# ML estimates for possibly hypothetical materials (not simulated directly)

| Crystal | Method | VBO (film − the substrate) [eV] |
|---|---|---|
| tetragonal KN3(001)/tetragonal Ga2Te5(100) stack | ML-r²SCAN+rVV10 with HSE06 band edges | -0.77 |
| monoclinic BaBiO3(111)/cubic CaS(100) stack | ML-r²SCAN+rVV10 with HSE06 band edges | 0.32 |